Predictions of a model fitted to DFT for materials that may not exist:

crystal, symmetry, case, method, remark, result
melt-quenched amorphous 52.1CaO·21.2Y2O3·26.7SiO2, -, -, ML-r²SCAN+rVV10, a learned potential made the glass, formation energy -3.44 eV/atom
La6Ge2PSe3, C2/m, -, ML-r²SCAN+rVV10, -, ΔE_f -1.84 eV/atom
In0.8125Ga0.1875As0.625P0.375/InAs0.4375P0.5625 on InP(001), -, -, ML-HSE06 + SOC, this method failed a lab check, ΔE_c (InAs0.4375P0.5625 relative to In0.8125Ga0.1875As0.625P0.375) 0.05 eV
AgCs2NbS4, "Fddd, orthorhombic", "niobium self-interstitial, Δμ at the growth limit of lowest defect ΔH_f", ML-r²SCAN+rVV10 with HSE06 band edges, further charges may be stable, E_form (E_F at midgap) 4.33 eV
BiCl3La, "C2/m, monoclinic", -, ML-DFT (r2SCAN), -, ε_∞ (r2SCAN) 5.79
ZnSiP2, I-42d, Si on P's site, ML-hybrid DFT (HSE06), further charges may be stable, (0/-1) charge transition level above the VBM 0.74 eV
As2Be2Zn, "P-4m2, tetragonal", -, ML-DFT (r2SCAN), -, bulk modulus K 78 GPa
Co (0001)/Ta2B (101), -, -, ML-r²SCAN+rVV10, this method failed a lab check, work of separation W_sep 4.61 J/m²
AlCdSSb, "R3m, rhombohedral", -, ML-HSE06+D3, -, predicted E_gap 0.95 eV
"V2Ga5 on Si(111), with segregated B", -, -, ML-DFT (r2SCAN), -, interface energy E_int 1.12 J/m²
melt-quenched amorphous Al0.62Hf0.38O1.293N0.265, -, -, ML-DFT (r2SCAN), a learned potential made the glass, static relative permittivity 13.5
In0.1875Al0.625Ga0.1875Sb/MgS1−xTex (x = 0.625) grown on CdTe(110), -, -, ML-HSE06 + SOC, this method failed a lab check, ΔE_v (In0.1875Al0.625Ga0.1875Sb relative to MgS0.375Te0.625) 1.36 eV
SeSmTe, "P21/c, monoclinic", -, ML-DFT (r2SCAN), -, bulk modulus K 62 GPa
bilayer CrGeTe3, -, -, ML-r²SCAN+rVV10, this method failed a lab check, ideal work of separation 0.286 J/m²
RuAl (110)/corundum-type Al2O3 (01−12), -, -, ML-r²SCAN+rVV10 with HSE06 band edges, -, electron barrier height 4.09 eV
a-SiO2/a-HfO2 (oxide layer: 75% P + 25% Eu), -, -, ML-DFT (r2SCAN), a learned potential made the glass; this method failed a lab check; the HfO2 is largely crystalline, V_th shift -0.468 V